calcium hafnate (No. 62), Hf self-interstitial (Hf_i) / ML-DD-RSH-CAM (remark: further charges may be stable) / transition level above valence band (+1/0): 6.55 eV
Ti7HfNaClO20 (No. 5) / ML-r²SCAN / electronic permittivity by r2SCAN: 4.69